# Neural-network predictions for possibly hypothetical materials (not first-principles results)

HgBe2As2 in P-3m1 was studied in ML-r²SCAN, where its hole mass equals 0.30 m_e.
Within ML-r²SCAN with HSE06 band edges, the YH₂/Si(111) metal-semiconductor junction, with interfacial Ca (remark: this method failed a lab check) is found to have an electron barrier of 0.3 eV.
Within ML-r²SCAN+D3, a-Ge₄₇Se₃₁S₁₄Si₈ (remark: a learned potential made the glass) is found to have a formation energy of -0.1 eV/atom.
Within ML-r²SCAN+rVV10 with HSE06 band edges, Sr(111) in contact with LiF(110) is found to have an electron barrier of 4.0 eV.